Cr₆NiRh₅ (Immm)
functional: ML-DFT-r2SCAN
plasma frequency ω_p: 3.96 eV

Nb₅Cu₄Sn (Amm2)
functional: ML-DFT-r2SCAN
plasma frequency ω_p: 3.28 eV

Mg₆Rh₅Ag (Cmmm)
functional: ML-DFT-r2SCAN
plasma frequency ω_p: 5.44 eV

BaMgPd₂ (Pmmn)
functional: ML-DFT-r2SCAN
plasma frequency ω_p: 3.70 eV

ThRhAsO (P4/nmm)
functional: ML-DFT-r2SCAN
plasma frequency ω_p: 2.55 eV

Zr2RhPt (Pmc21)
functional: ML-DFT-r2SCAN
plasma frequency ω_p: 3.17 eV

Y₂PtZn₃ (P6₃/mmc)
functional: ML-DFT-r2SCAN
plasma frequency ω_p: 3.84 eV

SbAuSe₄ (P2/m)
functional: ML-DFT-r2SCAN
plasma frequency ω_p: 0.72 eV

TlHfCl₆ (R3̄)
functional: ML-r²SCAN+rVV10
plasma frequency ω_p: 1.33 eV

Sc₂V₅CuTcMo₇ (P4/mmm)
functional: ML-DFT-r2SCAN
plasma frequency ω_p: 4.20 eV

ordered Hf₀.₄Ti₀.₆Mn₄CuSe₈ (R3m)
functional: ML-DFT-r2SCAN
plasma frequency ω_p: 1.20 eV

ReRuOsIr (Amm2)
functional: ML-DFT-r2SCAN
plasma frequency ω_p: 5.98 eV

Ir₃Si₅ (P4̄n2)
functional: ML-DFT-r2SCAN
plasma frequency ω_p: 2.85 eV

CaAlSn₅ (P3̄m1)
functional: ML-DFT-r2SCAN
plasma frequency ω_p: 4.82 eV

BaRa4Ag7O12 (Pmmn)
functional: ML-DFT-r2SCAN
plasma frequency ω_p: 2.75 eV

La₄Ir₇Ge₆ (Im3̄m)
functional: ML-DFT-r2SCAN
plasma frequency ω_p: 2.60 eV